Properties predicted by machine learning for possibly hypothetical materials

Pd [Fm3̄m], dilute limit of Zr doping by ML-r²SCAN -> dissolution energy from the elemental solute -3.7 eV
Zn2Cd3TeSe4 [I-4m2], (1110) surface, from the bulk band edges by ML-r2SCAN+rVV10 -> ionization potential (IP) 5.6 eV
tetragonal ZnF₂(101)/trigonal TiS₂(0001) by ML-r2SCAN+rVV10 with HSE06 band edges -> hole barrier from the film into the substrate -3.2 eV
InAlSnO5 [P2/m] by ML-r2SCAN+rVV10 -> effective mass of electrons 0.3 m_e